Machine-learning estimates, not calculations

{"formula": "wurtzite GaN", "sg": "P63mc", "case": "O-on-N substitution adjacent to the Ta_Ga substitutional defect", "xc": "ML-estimated HSE06", "charge-neutral pair binding energy [eV]": 0.28}